CaMg6In6 [Immm]
functional: ML-r²SCAN
density of states at the Fermi level: 0.345 per eV per atom

Li2MnSF12 [P63/m], at 300 K
functional: ML-r²SCAN
lattice thermal diffusivity (D_lat): 0.51 mm²/s

Cs3NbSe4 [Pnma]
functional: ML-r²SCAN
r2SCAN gap without SOC: 2.44 eV

LaKZr2P4 [P2/m]
functional: ML-r²SCAN
interband contribution to ε2 at 0.75 eV: 5.4

Mn3O7F2 [Cmcm]
functional: ML-r²SCAN
D_calc: 4.10 g cm⁻³

Sr2LaIn4Sn3 [P4mm]
functional: ML-r²SCAN
RMS Fermi velocity: 5.93 ×10⁵ m/s

NdBi4O8 [P-1]
functional: ML-DD-r2SCANH with spin-orbit coupling
remark: 4f levels left out
smallest vertical gap relative to the band gap Eg, both from DD-r2SCANH: 0.087 eV